Estimated by a model fitted to DFT

{"formula": "LaSeF(10-10) (P63/mmc) on a CsN3(100) (I4/mcm) substrate", "xc": "estimated r2SCAN+rVV10", "interfacial work of separation [J m-2]": 0.42}
{"formula": "Pm-3m MgAg(100) on P21/c MoO2(010)", "xc": "estimated r2SCAN+rVV10", "interfacial work of separation [J m-2]": 1.98}
{"formula": "P6/mmm ZrB2(0001) on P63/mmc Mg(0001)", "xc": "estimated r2SCAN+rVV10", "interfacial work of separation [J m-2]": 4.09}
{"formula": "Dy(10-10) (P63/mmc) on a Li(100) (Im-3m) substrate", "xc": "estimated r2SCAN+rVV10", "interfacial work of separation [J m-2]": 1.29}